Surrogate-model predictions

Within ML-r2SCAN+rVV10, Nb5Ge3(211) (I4/mcm) on MoGe2(101) (Pnma) is found to have a work of separation W_sep of 3.1 J m-2. Within ML-r2SCAN+rVV10, Ta(111) (Im-3m) on SrNbO3(010) (Pnma) is found to have a work of separation W_sep of 3.4 J m-2. Within ML-r2SCAN+rVV10, NdSF(001) (P4/nmm) on Bi2O2Se(112) (I4/mmm) is found to have a work of separation W_sep of 0.5 J m-2. Cmcm ZrSi2(010) on R-3 ZnTiO3(0001) was studied in ML-r2SCAN+rVV10 (remark: this method failed a lab check: work of separation), where its work of separation W_sep equals 1.9 J m-2.